A fitted model's guesses for known or invented materials (not first-principles results):

At the ML model of a learned potential level, amorphous Si₂₅.₂Al₇.₉Y₄.₅O₄₉.₃N₁₃.₁ shows a mass per unit volume of 2.91 g/cc.
According to an ML model of a learned potential, amorphous Y-Si-Al-Ti-O (cation ratio Y:Si:Al:Ti = 52:24:22:2) has a mass per unit volume of 4.09 g/cc.
At the ML model of a learned potential level, amorphous gallium-germanium-tellurium-selenium (7 at.% Ga, 25 at.% Ge, 11 at.% Te and 57 at.% Se) shows a mass per unit volume of 4.34 g/cc.
According to an ML model of a learned potential, amorphous Ge14Te70As16 has a mass per unit volume of 5.34 g/cc.
According to an ML model of a learned potential, amorphous germanium-arsenic-selenium-sulfur (20 at.% Ge, 35 at.% As, 12 at.% Se and 33 at.% S) has a mass per unit volume of 3.61 g/cc.
According to an ML model of a learned potential, amorphous Si₂₆.₅La₁₀.₃O₅₂.₄N₁₀.₇ has a mass per unit volume of 3.70 g/cc.
At the ML model of a learned potential level, amorphous Si59Ta23Y18 oxide shows a mass per unit volume of 3.95 g/cc.
According to an ML model of a learned potential, amorphous Ge22Ga3Te75 has a mass per unit volume of 5.34 g/cc.